compound & space group & functional & unscreened plasma energy of free electrons [eV] \\
\hline
AgPbBi3Te3 & Pm-3m & ML-r2SCAN+rVV10 & 4.86 \\
Ga$_3$Ir$_4$Sc & #123 & ML-r²SCAN & 4.00 \\